Compound	Symmetry	Method	Imaginary part of the dielectric constant due to interband transitions at 1.25 eV
Ge3 Nb13	#202	ML-r²SCAN	46.2
Cs1 P8 Zr7	#63	ML-r²SCAN	12.7
B3 Ga1 Ge4 Ho2 La2 Rh8	#25	ML-r²SCAN	24.2
Ga10 La3 Pt1	#47	ML-r²SCAN	27.6
Rh5Ir6Zn	I4/m	ML-r²SCAN	75
Cs3 Pb4 Pd1	#59	ML-r²SCAN	9.9
C4 Fe2 La6 Si4 W1	#2	ML-r²SCAN	20.9
As1 P1 Ru2 Sr1	#107	ML-r²SCAN	13.8
Rh1 Sr2 Zn2	#12	ML-r²SCAN	21.4
Au1 Hf1 In1 Zr1	#216	ML-r²SCAN	26.3
Au2 Pd6 Sc1 Y4 Zr2	#121	ML-r²SCAN	19.8
Cu1 Ga1 Pd1 Zn1	#99	ML-r²SCAN	9.6
Y8Sc12Al3Ga2Rh15	Amm2	ML-r²SCAN	29.4
B4 Eu1 Ru4	#142	ML-r²SCAN	32.0
As2 I3 In1 Rh6	#12	ML-r²SCAN	19.5
Al4 La1 Zr8	#139	ML-r²SCAN	34.2
Ge3 Zr2	#20	ML-r²SCAN	30.7
Mn1 Y2 Zn6	#225	ML-r²SCAN	28.7
Al1 Cu1 Zn2	#139	ML-r²SCAN	44.6
SrCa2Pt6	Immm	ML-r²SCAN	27.3
Cd1 Lu4 Pd4 Tl7	#63	ML-r²SCAN	37.0
Bi1 Ga3	#139	ML-r²SCAN	51.4
Cu1 In1 La1 Mg1 Pb1	#119	ML-r²SCAN	30.0
Ga6 Ir4 Sr1	#54	ML-r²SCAN	27.2